Estimated by a model fitted to DFT

Crystal	Space group	System	Functional	Remark	Result
C	Fd-3m	nearest-neighbor pair of a cobalt atom at an interstitial site and silicon replacing a carbon atom	ML-estimated HSE06	shallow levels aren't counted	0/-1 thermodynamic level (from VBM) 4.42 eV
Al2O3	C2/m	Ta migration by the interstitial mechanism, θ-phase, charge +5	ML-predicted HSE06	-	kinetic barrier to long-range diffusion 2.32 eV
rutile GeO2	-	-2 state of W_Ge bound to a nearest-neighbour Ge vacancy	ML-predicted r2SCAN	-	long-range migration barrier 3.33 eV
beta-Ga2O3	C2/m	complex of calcium replacing a gallium atom and interstitial iron	estimated HSE06	shallow levels aren't counted	+2/+1 thermodynamic level below the CBM 3.94 eV
HfO2	-	vacancy-mediated Be_Hf (V_Hf partner) with charge -6, polar orthorhombic	ML-predicted r2SCAN	-	energy barrier for diffusion (excluding formation) 2.01 eV
4H-SiC	-	S-on-C substitution next to interstitial K	ML-predicted HSE06	shallow levels aren't counted	(+3/+2) level measured from the valence band maximum 1.95 eV
cubic Y2O3	-	Sb on Y's site next to Sr on Y's site	ML-estimated HSE06	shallow levels aren't counted	-1/-3 level, VBM-referenced 5.02 eV
GaN	P63mc	interstitial S atoms, q = -2, wurtzite	ML-predicted HSE06	-	activation energy for migration 1.52 eV
zinc-blende SiGe	F-43m	Ga_Ge-P_Ge pair, an ordered alloy	ML-predicted HSE06	-	reaction energy gain for Ga_Ge(-1) + P_Ge(+1) → Ga_Ge–P_Ge(0) 0.35 eV
zinc-blende InP	-	Sn_In-Ti_In pair	estimated HSE06	-	binding energy when E_F lies at the conduction band's bottom -0.01 eV
c-Si	-	nearest-neighbour configuration of N at a site normally held by Si and a single Mn interstitial	ML-HSE06	-	binding energy in the neutral charge state 2.29 eV
hexagonal La2O3	-	extra N atom between lattice sites in the first coordination shell of the Mo-on-La substitution	ML-HSE06	-	pair binding energy for a Fermi level at the conduction band's bottom 0.33 eV
antiferrodistortive SrTiO3	-	Ga_Ti substitutional defect next to a single Se atom replacing O	ML-estimated HSE06	-	energy released by the reaction Ga_Ti(-1) + Se_O(+6) → Ga_Ti–Se_O(+5) 0.97 eV
h-BN	P63/mmc	interstitial Co next to interstitial O	ML-HSE06	-	binding energy (positive if they attract) (between neutral defects) 3.73 eV
bixbyite Sc2O3	-	Ba on Sc's site next to Nb on Sc's site	ML-estimated HSE06	shallow levels aren't counted	transition level above valence band (+3/+2) 0.38 eV
zinc-blende ZnSe	F-43m	substitutional Sn on the Zn site immediately neighbouring the S_Se substitutional defect	ML-HSE06	shallow levels aren't counted	+2/0 charge-state transition energy above the VBM 1.48 eV
monoclinic ZrO2	-	F on O's site next to Sn on Zr's site	ML-predicted HSE06	-	energy lowering upon pairing, F_O(+1) + Sn_Zr(0) → F_O–Sn_Zr(+1) 0.08 eV
diamond-cubic Ge	-	As on the Ge sublattice paired with Au on the Ge sublattice at nearest-neighbour distance	ML-HSE06	shallow levels aren't counted	0/-1 level, VBM-referenced 0.44 eV
wurtzite AlN	P63mc	manganese in place of one aluminum atom next to a Mn_Al substitution	ML-HSE06	-	binding energy at E_F = the valence band's top -1.53 eV
β-Si3N4	-	complex of Ag on the Si site and Al on the Si site	ML-HSE06	shallow levels aren't counted	distance of the 0/-1 level below the conduction band 4.95 eV
Hf0.5Zr0.5O2 in hafnia's polar orthorhombic form, with Hf and Zr in alternate (001) planes	-	one Si atom in place of a host Hf atom and the Se-on-O substitution side by side	estimated HSE06	shallow levels aren't counted	transition level above valence band (+8/+6) 0.58 eV
anatase TiO2	-	vacant Ti site beside a vacancy on the Ti site	ML-HSE06	-	energy released by the reaction v_Ti(-4) + v_Ti(-4) → v_Ti–v_Ti(-8) -0.94 eV
alpha-quartz SiO2	P3221	As on Si's site next to Sr on Si's site	ML-predicted HSE06	-	defect-pair binding energy for As_Si(+1) + Sr_Si(+1) → As_Si–Sr_Si(+2) 0.42 eV
Cu2O	Pn-3m	Si_Cu-Si_Cu complex	ML-HSE06	shallow levels aren't counted	+1/0 thermodynamic level below the CBM 1.04 eV
2H-WSe2	P63/mmc	nearest-neighbor pair of a Fe_W substitution and beryllium in place of one tungsten atom	surrogate HSE06	-	reaction energy gain for Be_W(-2) + Fe_W(0) → Be_W–Fe_W(-2) 0.1 eV
2H-MoS2	P63/mmc	substitutional Al on the Mo site next to substitutional Se on the S site	surrogate HSE06	shallow levels aren't counted	energy of the -1/-2 transition above the valence band top 0.56 eV
hafnon (HfSiO4)	-	Sr on Si's site next to interstitial Cl	estimated HSE06	-	binding energy (positive if they attract) (Sr_Si(+1) + Cl_i(+1) → Sr_Si–Cl_i(+2)) 1.15 eV
zinc-blende GaAs	-	Te_As substitution beside substitutional Cl on the As sublattice	ML-predicted HSE06	-	binding energy (positive if they attract) (Cl_As(+2) + Te_As(+1) → Cl_As–Te_As(+3)) -0.48 eV
CaF2	Fm-3m	O on F's site next to Zn on Ca's site	ML-predicted HSE06	-	binding energy with pair and constituents neutral 0.64 eV
wurtzite ZnO	P63mc	Ge_Zn-Re_Zn complex	ML-predicted HSE06	-	stabilization energy of the pair in Ge_Zn(+1) + Re_Zn(+1) → Ge_Zn–Re_Zn(+2) -0.2 eV